Machine-learning estimates, not calculations

surrogate HSE06 gives As on C's site next to Ta on C's site in 4H-SiC (P63mc) (remark: shallow levels aren't counted) a (2+/+) CTL above the VBM of 2.32 eV.

ML-predicted HSE06 predicts that a pair made of Ga-site Lu and interstitial Cl in β-gallium sesquioxide (C2/m) has a binding energy (positive = bound) for Lu_Ga^{0} + Cl_i^{0} -> (Lu_Ga–Cl_i)^{0} of 0.38 eV.

ML-predicted HSE06 gives a pair made of interstitial Ni and interstitial O in corundum (aluminum(III) oxide) (remark: shallow levels aren't counted) a (−/2−) CTL below the CBM of 2.71 eV.

estimated r²SCAN gives vacancy-assisted diffusion of substitutional As on O sites in HfO2 (hafnium(IV) oxide) (P21/c) (monoclinic, charge state -1) a migration barrier of 3.23 eV.

surrogate r²SCAN predicts that Mo_i migration in ZnSe (zinc monoselenide) (F-43m) (zinc-blende, charge state +1) has a migration barrier of 0.89 eV.

surrogate HSE06 gives a pair made of interstitial Ni and interstitial vanadium in elemental silicon-I (remark: shallow levels aren't counted) a (2+/+) CTL above the VBM of 0.29 eV.

estimated HSE06 predicts that a pair made of Si-site Nb and Si-site Sr in β-trisilicon tetranitride (P63/m) has a binding energy (positive = bound) for Nb_Si^{+} + Sr_Si^{-} -> (Nb_Si–Sr_Si)^{0} of 1.2 eV.

ML-HSE06 predicts that a zirconium divacancy in ordered Hf0.5Zr0.5O2 (Pc) (atomically ordered alloy) (remark: shallow levels aren't counted) has a (2−/3−) CTL above the VBM of 2.01 eV.

surrogate HSE06 predicts that a pair made of Si-site Ga and Si on the Hf site in hafnon (hafnium(IV) silicate) has a binding energy (positive = bound) for Ga_Si^{0} + Si_Hf^{+} -> (Ga_Si–Si_Hf)^{+} of 1.06 eV.

estimated HSE06 predicts that Li on B's site next to Mg on B's site in BN (F-43m) (remark: shallow levels aren't counted) has a (−/2−) CTL above the VBM of 2.07 eV.

ML-estimated r²SCAN predicts that Ni_i migration in YF3 (yttrium(III) fluoride) (Pnma) (orthorhombic, charge state +1) has a migration barrier of 1.19 eV.

estimated HSE06 gives a pair made of Te-site Cl and Cd-site Re in sphalerite-type cadmium(II) telluride a binding energy (positive = bound) for neutral defects of 0.45 eV.